Estimates, from a fitted model

For each compound: ML-estimated Debye temperature [kelvins]; ML-estimated formation enthalpy [eV/atom]; ML-estimated room-temperature thermal conductivity [W/(m K)]
CeGa₃: 277 -0.59 15.5
CaAs₁₂Os₄: 350 -0.35 3.58
Y2CoSn: 273 -0.56 2.92
CaHo2NiO5: 401 -3.2 2.68
LaAl2Co2: 361 -0.44 16.6
As₁₂Ru₄S: 370 -0.35 4.30
Al₂H: 493 0.02 64
S0.25Nb0.75: 369 -0.59 8.1
YPRu: 367 -1.2 13.7
BaTl₂SnS₂Te₂: 143 -0.8 0.415
CaNiAs [No. 194]: 311 -0.9 17.0
Y₂Ba: 161 -0.01 5.6
B2PW5: 405 -0.27 22.5
RbLu7S11: 242 -2.2 2.14
LaV₁₃: 328 0.02 10.3
TiPd₂Ge: 232 -0.67 7.5
TaCdRu₄: 306 -0.03 12.7
BaCaSi: 245 -0.50 1.31
Zn₅Cr: 313 -0.04 20.6
TmCuRhGe₂: 298 -0.70 20.6
HfGe3Pt3: 214 -0.65 7.6
LaCoN₂: 409 -0.9 7.8
Lu₇.₉Cd₅.₁Pd: 196 -0.40 13.7
AgCuP₀.₈₅V₀.₁₅O₄: 339 -1.6 1.40
LaFePO₀.₉₃F₀.₀₇: 361 -2.1 3.57
K₄FeO₃: 273 -1.5 2.01
Ba₃Se₂F₂: 231 -3.1 1.98
CuNiSe2: 239 -0.29 8.5
CaSnP: 276 -0.8 17.6
Si₀.₈Ge₀.₂O₂: 522 -2.9 4.09
W₅SnC₂: 338 0.02 17.1
Re1.47Si3Mo3.53: 400 -0.38 12.1